Machine-learning estimates, not calculations

Within estimated r2SCAN+rVV10, R-3m Sb(0001) on Pm-3m LuPd(110) is found to have an ideal work of separation (W_sep) of 1.41 J/m^2.
Fm-3m Ir(100) on Pm-3n Nb3Ge(100) was studied in estimated r2SCAN+rVV10, where its ideal work of separation (W_sep) equals 5.25 J/m^2.
Within estimated r2SCAN+rVV10, InGaP₂(112) (P-4m2) [zincblende (110)] on top of CdS(110) (F-43m) is found to have an ideal work of separation (W_sep) of 1.41 J/m^2.
InAs(110) (F-43m) on top of ScNiSb(110) (F-43m) was studied in estimated r2SCAN+rVV10, where its ideal work of separation (W_sep) equals 1.97 J/m^2.
Ti₂O₃(0001) (R-3c) on top of In(101) (I4/mmm) was studied in estimated r2SCAN+rVV10, where its ideal work of separation (W_sep) equals 1.51 J/m^2.
Within estimated r2SCAN+rVV10, Mg(0001) (P6₃/mmc) on top of ThRh₃(111) (Pm-3m) is found to have an ideal work of separation (W_sep) of 2.65 J/m^2.
Within estimated r2SCAN+rVV10, ZrIr₃(111) (Pm-3m) on top of Ti₂InN(0001) (P6₃/mmc) is found to have an ideal work of separation (W_sep) of 5.66 J/m^2.
Within estimated r2SCAN+rVV10, ScGe(001) (Cmcm) on top of CrB(010) (Cmcm) is found to have an ideal work of separation (W_sep) of 3.7 J/m^2.
Within estimated r2SCAN+rVV10, KO(111) (Cmce) on top of Li₃Sb(111) (Fm-3m) is found to have an ideal work of separation (W_sep) of 0.81 J/m^2.
I4/mmm MoSi2(110) on I41/amd YSi2(001) was studied in estimated r2SCAN+rVV10, where its ideal work of separation (W_sep) equals 2.53 J/m^2.
Within estimated r2SCAN+rVV10, PtGe₂(110) (Pnnm) on top of ScB₁₂(110) (Fm-3m) is found to have an ideal work of separation (W_sep) of 2.61 J/m^2.
Within estimated r2SCAN+rVV10, Cmcm Pd3Te2(010) on Pa-3 PdAs2(110) is found to have an ideal work of separation (W_sep) of 1.56 J/m^2.
Cu₃Al(100) (Pmmn) on top of ScAlN₂(110) (Pmc2₁) [wurtzite (10-10)] was studied in estimated r2SCAN+rVV10 (remark: this method failed a lab check: work of separation), where its ideal work of separation (W_sep) equals 2.01 J/m^2.
Fm-3m Rb2S(111) on Fm-3m SrF2(111) was studied in estimated r2SCAN+rVV10, where its ideal work of separation (W_sep) equals 0.18 J/m^2.
Ru(0001) (P6₃/mmc) on top of MnSb(10-10) (P6₃/mmc) was studied in estimated r2SCAN+rVV10, where its ideal work of separation (W_sep) equals 2.95 J/m^2.
CuAl(10-1) (C2/m) on top of NiSb(10-10) (P6₃/mmc) was studied in estimated r2SCAN+rVV10, where its ideal work of separation (W_sep) equals 2.34 J/m^2.
TaN(100) (Fm-3m) on top of Nb₂C(100) (Pnma) was studied in estimated r2SCAN+rVV10, where its ideal work of separation (W_sep) equals 3.79 J/m^2.
Within estimated r2SCAN+rVV10, Ta₂AlC(0001) (P6₃/mmc) on top of PrMg(111) (Pm-3m) is found to have an ideal work of separation (W_sep) of 3 J/m^2.
Within estimated r2SCAN+rVV10, HoRh(111) (Pm-3m) on top of Mo₂N(001) (I4₁/amd) is found to have an ideal work of separation (W_sep) of 3.31 J/m^2.
the B-terminated TiB₂(0001)/Hf(0001) interface was studied in estimated r2SCAN+rVV10 (remark: this method has passed no lab check, and failed one on pairs that react), where its separation work equals 7.87 J/m^2.
Within estimated r2SCAN+rVV10, Ti(10-11) (P6₃/mmc) on top of YIr₂(110) (Fd-3m) is found to have an ideal work of separation (W_sep) of 5.35 J/m^2.
PtSb(10-10) (P6₃/mmc) on top of Y₂C₃(100) (I-43d) was studied in estimated r2SCAN+rVV10, where its ideal work of separation (W_sep) equals 1.9 J/m^2.
Ba₃MgNb₂O₉(0001) (P-3m1) on top of SiGe(110) (F-43m) was studied in estimated r2SCAN+rVV10, where its ideal work of separation (W_sep) equals 1.12 J/m^2.
Within estimated r2SCAN+rVV10, NdCd(100) (Pm-3m) on top of Cr₃C(001) (Pnma) is found to have an ideal work of separation (W_sep) of 3.62 J/m^2.
I41md TaP(101) on Fm-3m NdSb(100) was studied in estimated r2SCAN+rVV10, where its ideal work of separation (W_sep) equals 1.77 J/m^2.
Zr₂Si(211) (I4/mcm) on top of RuAl(110) (Pm-3m) was studied in estimated r2SCAN+rVV10, where its ideal work of separation (W_sep) equals 4.09 J/m^2.
Within estimated r2SCAN+rVV10, SrN₂O₆(110) (Pa-3) on top of La₂Hf₂O₇(110) (Fd-3m) is found to have an ideal work of separation (W_sep) of 0.69 J/m^2.
Within estimated r2SCAN+rVV10, TiAl₃(001) (I4/mmm) on top of PtSn₂(111) (Fm-3m) is found to have an ideal work of separation (W_sep) of 2.07 J/m^2.
Within estimated r2SCAN+rVV10, the Ni₂B(112)/V(110) interface (remark: this method has passed no lab check, and failed one on pairs that react) is found to have a separation work of 5.41 J/m^2.
Pnma Co2Si(001) on Cmcm NiB(010) was studied in estimated r2SCAN+rVV10, where its ideal work of separation (W_sep) equals 3.32 J/m^2.
the WO₃(010)/Na(110) interface was studied in estimated r2SCAN+rVV10 (remark: this method failed a lab check: a work of adhesion's change between two substrates), where its separation work equals 1.69 J/m^2.
Within estimated r2SCAN+rVV10, P-62m TaN(10-10) on Pm-3m Sr3BiN(110) (remark: this method failed a lab check: work of separation) is found to have an ideal work of separation (W_sep) of 1.96 J/m^2.